This document contains no calculations or measurements, only machine-learned estimates of what each named method would give. Some random noise has been added.

This section concerns Pd(001) bonded to PbF₂(111) with B at 12.2 atoms per nm² in between (remark: not checked against measurements), whose relaxed adhesion energy (work per area to split the interface, minimized over which surface keeps the impurity) in ML-r2SCAN meta-GGA is 0.07 J/m2.
This section concerns Nb on Ti's site next to interstitial Cr in rutile TiO2 (P42/mnm), whose Eb (neutral defects, positive means attraction) in ML-HSE06 hybrid DFT is -0.1 eV.
Density functional theory with ML-r2SCAN+rVV10 puts the interfacial work of separation for the Al(001)-on-SrVO₃(110) interface carrying 2.4 atoms of H per square nanometre (remark: this method has passed no lab check, and failed one on pairs that react) at about 1.40 J/m2.
The ML-r2SCAN meta-GGA result for the segregation energy (final minus initial energy as the dopant leaves the semiconductor interior for the best interface site) of Au at an interstitial site at the boundary between Si(111) and a film of Mg (remark: an idealized interface) is -3.23 eV.
The ML-r2SCAN meta-GGA number for the interface segregation energy (referenced to the dopant inside the semiconductor, negative if the best interface site attracts it) of the a-Y₀.₆B₀.₄O₁.₅/Si(100) interface with the Al_Si substitutional defect (remark: an idealized interface; a learned potential made the glass) is about -0.6 eV.
Within ML-r2SCAN meta-GGA, the energy of segregation (dopant at the optimal interface site minus dopant in the semiconductor) for a single Pt interstitial at the boundary between Si(110) and a film of PdGa (relaxed from COD 8103055) (remark: an idealized interface) comes to -2.3 eV.
The ML-HSE06 hybrid DFT pair binding energy for neutral pair from neutral constituents (> 0 is attractive) for the complex formed by a phosphorus-for-germanium substitution and interstitial copper in zinc-blende Si<sub>0.5</sub>Ge<sub>0.5</sub> (an ordered alloy) is about 0.54 eV.
If ML-HSE06 hybrid DFT is used for Mn replacing Si complexed with O replacing Si in zinc-blende SiGe (ordered alloy), the resulting E_b (neutral pair from neutral constituents, energy released on pairing) is 1.5 eV.
